Rough figures, taken from calculations and perturbed at random

* monoclinic hafnium oxide, C_{O}-Zr_{Hf} pair: approximate DFT-HSE06 binding energy (positive if they attract) (C_O(-2) + Zr_Hf(0) → C_O–Zr_Hf(-2)) 0.14 eV
* GaN (gallium nitride), B_{Ga}-O_{N} pair: approximate DFT-HSE06 binding energy (positive if they attract) (Fermi level at the conduction band's bottom) 0.52 eV
* beta-Ga2O3 (C2/m), Si on Ga's site next to Ti on Ga's site: approximate DFT-HSE06 binding energy (positive if they attract) (Si_Ga(+1) + Ti_Ga(+1) → Si_Ga–Ti_Ga(+2)) 0.02 eV